Crystal & Space group & Case & Method & Remark & Result \\
\hline
cubic AlSb & F$\bar{4}$3m, No. 216 & (110)-oriented surface & an ML model of the study of adsorption in HSE06+D4 (starting from r2SCAN's structures) & - & E$_{ads}$(H) from HSE06+D4 0.52 eV \\
Fm-3m TaC(100) on Pnma NdCuS2(001) & - & - & ML-r2SCAN+rVV10 with HSE06 band edges & this method failed a lab check; 4f levels left out & Schottky barrier height for electrons 0.50 eV \\
tetragonal SnMgAs$_{2}$ & I$\bar{4}$2d, No. 122 & iron atom occupying a magnesium lattice site ($\mathrm{Fe_{Mg}}$), in the growth that favours it most & ML-r2SCAN+rVV10 with HSE06 band edges & further charges may be stable & energy of defect formation with the Fermi level at the gap centre 0.98 eV \\
orthorhombic PtZn$_{2}$O$_{4}$ & Cmmm, No. 65 & (111)-oriented surface & ML-r2SCAN & - & γ$_{surf}$ 1.17 J/m^2 \\
tetragonal Ga$_{4}$LaSr$_{3}$ & P4/mmm, No. 123 & - & ML-r2SCAN & - & bare plasma frequency ω$_{pl}$ 4.20 eV \\
tetragonal PaNa$_{2}$Cl$_{6}$ & P4$_{2}$/mnm, No. 136 & (101)-oriented surface & ML-r2SCAN+rVV10 & - & ionization energy 4.44 eV \\
Nd4ZnSe3 & I4/mmm & (001) surface & ML-r2SCAN & - & work function 2.98 eV \\
monoclinic Sn$_{2}$MnTe$_{4}$ & P2/c, No. 13 & neutral missing tellurium atom ($\mathrm{v_{Te}}$), Te-rich & ML-HSE06+D3 & - & formation energy E$_{f}$ 1.29 eV \\